Neural-network predictions for real and hypothetical materials:

- Ba4H5C2NO3 [P2_1], Va_{O} (q = 0), O-rich: ML-r²SCAN formation enthalpy 4.8 eV
- FeZnGe2O6 [P1]: ML-r2SCAN+U (remark: without LO-TO splitting) highest Γ-point phonon frequency 741 cm⁻¹